Estimates for ideal, clean interfaces

[ML-predicted r²SCAN+rVV10] WSi₂(110)/Nb₃B₂(110) interface: work of separation (WoS) = 4.56 J/m²
[ML-predicted r²SCAN+rVV10] Fm-3m Ag(100) on P4/mmm NbRu(101): work of separation (WoS) = 2.83 J/m²
[ML-predicted r²SCAN+rVV10] Ta₃N₅(110)/InGaN₂(010) [wurtzite (10-10)] interface: work of separation (WoS) = 2.51 J/m²
[ML-predicted r²SCAN+rVV10] Re(0001)/SiO₂(101) (P4₁2₁2) interface (remark: this method failed a lab check: work of separation): work of separation (WoS) = 2.62 J/m²
[ML-predicted r²SCAN+rVV10] MgAu(110)/MoSi₂(001) interface: work of separation (WoS) = 2.32 J/m²
[ML-predicted r²SCAN+rVV10] HfB₂(0001)/Na₂PtO₂(011) interface (remark: this method failed a lab check: work of separation): work of separation (WoS) = 1.07 J/m²
[ML-predicted r²SCAN+rVV10] MnIr(110)/Ba₃SiO₅(110) interface (remark: this method failed a lab check: work of separation): work of separation (WoS) = 1.54 J/m²
[ML-predicted r²SCAN+rVV10] Pb(111)/PrH₂(111) interface: work of separation (WoS) = 0.99 J/m²
[ML-predicted r²SCAN+rVV10] Pnma TlF3(010) on I-42d AgGaTe2(110): work of separation (WoS) = 0.8 J/m²
[ML-predicted r²SCAN+rVV10] PtGe₂(101)/RbCaF₃(110) interface (remark: this method failed a lab check: work of separation): work of separation (WoS) = 0.57 J/m²
[ML-predicted r²SCAN+rVV10] SrMg(100)/NbAs(101) interface: work of separation (WoS) = 2.4 J/m²
[ML-predicted r²SCAN+rVV10] La₂Zr₂O₇(110)/InBr(110) interface: work of separation (WoS) = 0.44 J/m²
[ML-predicted r²SCAN+rVV10] Co₂MnGa(100)/Sb₂S₃(101) interface (remark: this method failed a lab check: work of separation): work of separation (WoS) = 2.38 J/m²
[ML-predicted r²SCAN+rVV10] V₂AlC(0001)/Lu₂WO₆(001) interface (remark: this method failed a lab check: work of separation): work of separation (WoS) = 3.15 J/m²
[ML-predicted r²SCAN+rVV10] ScB₁₂(110)/Ti₃InN(111) interface: work of separation (WoS) = 4.55 J/m²
[ML-predicted r²SCAN+rVV10] tetragonal MoO₂(001)/ferroelectric orthorhombic ZrO₂(110) interface (remark: this method failed a lab check: work of separation): work of separation (WoS) = 2.41 J/m²
[ML-predicted r²SCAN+rVV10] W₅Si₃(100)/SiO₂(001) (I4̄2d) interface (remark: this method failed a lab check: work of separation): work of separation (WoS) = 2.16 J/m²
[ML-predicted r²SCAN+rVV10] VN(100)/AlTi₄N₃(0001) interface: work of separation (WoS) = 4.19 J/m²
[ML-predicted r²SCAN+rVV10] Pm-3n V3Si(100) on I4/mmm TiAl3(101): work of separation (WoS) = 3.92 J/m²
[ML-predicted r²SCAN+rVV10] Fe₃Si(110)/Pd₃Sn(110) interface: work of separation (WoS) = 3.62 J/m²
[ML-predicted r²SCAN+rVV10] Pm-3m Ca3SnO(100) on F-43m CdTe(100): work of separation (WoS) = 0.95 J/m²
[ML-predicted r²SCAN+rVV10] Cr(110) on a MoC(101̄0) substrate (remark: this method has passed no lab check, and failed one on pairs that react): interfacial cleavage energy = 5.3 J/m²
[ML-predicted r²SCAN+rVV10] Sc(0001) on a MoN-terminated MoN(112̄0) substrate (remark: this method has passed no lab check, and failed one on pairs that react): interfacial cleavage energy = 4.2 J/m²
[ML-predicted r²SCAN+rVV10] PaN(100)/SrPd₅(101̄0) interface: work of separation (WoS) = 4.07 J/m²